# Surrogate-model predictions for possibly hypothetical materials (not simulated directly)

[ML-r2SCAN meta-GGA] Na7Zn8SiN9 in C2: hole polaron binding = 130 meV
[ML-r²SCAN+rVV10 and r²SCAN] NaTm4Ag3Te8 in P-1: hole polaron binding = 16.7 meV
[ML-r2SCAN meta-GGA] Ac2Co2O3Se2 in I4/mmm: hole polaron binding = 107 meV
[ML-r2SCAN meta-GGA] Na2ZrTeO6 in R-3: hole polaron binding = 385 meV
[ML-r2SCAN meta-GGA] SbO(AsO4) in P212121: hole polaron binding = 420 meV
[ML-r2SCAN meta-GGA] Zn2GeSiAs4 in I-4: hole polaron binding = 3.5 meV
[ML-r2SCAN meta-GGA] CaAlTiN3 in P2_1: hole polaron binding = 159 meV
[ML-r²SCAN+rVV10 and r²SCAN] Ag3AsS4 (silver thioarsenate) in P2/c: hole polaron binding = 20.5 meV
[ML-r2SCAN meta-GGA] SrBaHf2N4 in P4mm: hole polaron binding = 109 meV
[ML-r2SCAN meta-GGA] LiSmS2 in R-3m: hole polaron binding = 114 meV
[ML-r2SCAN meta-GGA] CaLaAgF6 in P3: hole polaron binding = 493 meV
[ML-r2SCAN meta-GGA] CaSiN2 in Cmce: hole polaron binding = 168 meV
[ML-r²SCAN+rVV10 and r²SCAN] BiYSe3 in R3m: hole polaron binding = 32 meV
[ML-r²SCAN+rVV10 and r²SCAN] GeTe2 (germanium ditelluride) in P4_2/nmc: hole polaron binding = 5.5 meV
[ML-r2SCAN meta-GGA] BaSiN2 in Cmce: hole polaron binding = 142 meV
[ML-r2SCAN meta-GGA] Be2SnSiAs4 in I-42m: hole polaron binding = 4.5 meV
[ML-r²SCAN+rVV10 and r²SCAN] CsCaHg2Br7 in R-3m: hole polaron binding = 96 meV
[ML-r2SCAN meta-GGA] LiTiIrSi in F-43m: hole polaron binding = 17.8 meV
[ML-r2SCAN meta-GGA] ZnAlGaSeS3 in P1: hole polaron binding = 57 meV
[ML-r2SCAN meta-GGA] In8S3N4O3 in P2_1/m: hole polaron binding = 98 meV
[ML-r2SCAN meta-GGA] Bi3CuO6 in P1: hole polaron binding = 119 meV
[ML-r2SCAN meta-GGA] KAsO3 (potassium metaarsenate) in R3m: hole polaron binding = 329 meV
[ML-r2SCAN meta-GGA] SiCoSn in Cc: hole polaron binding = 12.3 meV
[ML-r²SCAN+rVV10 and r²SCAN] Sb2S3 in P-1: hole polaron binding = 41 meV
[ML-r2SCAN meta-GGA] Yb2TiO5 in Cmcm: hole polaron binding = 242 meV
[ML-r2SCAN meta-GGA] CdZnO2 in P3m1: hole polaron binding = 95 meV
[ML-r²SCAN+rVV10 and r²SCAN] Li5Nb5Rh5Tl2In3 in I-4m2: hole polaron binding = 7.9 meV
[ML-r2SCAN meta-GGA] SrSnP20Au8 in R3m: hole polaron binding = 2.65 meV
[ML-r2SCAN meta-GGA] K2AgN in F-43m: hole polaron binding = 102 meV
[ML-r2SCAN meta-GGA] ZnY2O4 in Fd-3m: hole polaron binding = 282 meV
[ML-r²SCAN+rVV10 and r²SCAN] Mg2Al2Te5 in P-3m1: hole polaron binding = 41 meV
[ML-r²SCAN+rVV10 and r²SCAN] BaCaMgSbAs in Cmc2_1: hole polaron binding = 21.9 meV